ML estimates for known or invented materials (not first-principles results)

According to ML-r²SCAN, RaF2 (Fm-3m) has a density of 6.7 g/cc.

At the ML-r²SCAN level, Zr2In3Ni2Rh3 (P21/m, no. 11) shows a spin polarisation at the Fermi level of 3 %.

According to ML-r2SCAN+rVV10 shifted to the HSE06 gap, Cs8Cu16V7MoSe32 (P1, no. 1) has a long-wavelength refractive index of 2.8.

At the ML-r²SCAN level, Cs2Pb(OH)6 (P212121, no. 19) (300 K) shows a constant-volume heat capacity of 1.9 MJ/(m³ K).